Every entry in this file is a machine-learned estimate of what the listed functional would return, not a calculated or measured result. Some random noise has been added.

The table lists the ML-estimated HSE06 pair binding energy for the B_Ge substitutional defect directly beside substitutional Zr on the Ge site in SiGe, ordered as zinc blende (the real alloy is random) (remark: all defects neutral) as 0.5 eV.
Result for a single Zr interstitial attached to the dopant-decorated vacancy Sb2V in Ge, ML-estimated HSE06 level, incremental binding energy (separate cluster and interstitial minus the combined complex, all neutral): 2.29 eV.
Going by ML-estimated HSE06, the neutral-pair binding energy for an extra O atom between lattice sites and a substitutional N atom in adjacent positions in the Si lattice should be about 1.5 eV.
Evaluating the neutral complex binding energy for a substitutional Nb atom with a single Ru atom replacing Si as its nearest neighbour in silicon with ML-estimated HSE06 gives 2.2 eV.
What does ML-estimated HSE06 give for the defect-pair binding energy (all species neutral, positive for attraction) of a defect pair in silicon with the In-on-Si substitution next to a single N atom replacing Si? about 2.33 eV.
The predicted pairing energy (isolated neutral defects minus neutral pair, positive if bound) for one Zn atom in an interstitial position adjacent to one S atom in an interstitial position in SiGe (F-43m), using ML-estimated HSE06, is about 1.0 eV.
The short answer is that the ML-estimated HSE06 interstitial trapping energy for a single Hf interstitial added to a monovacancy with four P substituted in its first shell in silicon (remark: all defects neutral) is 2.42 eV.
The value we adopt for the ML-estimated HSE06 pair binding energy of a single W interstitial paired with the Si monovacancy at nearest-neighbour distance in SiGe (remark: all defects neutral) is 1.9 eV.
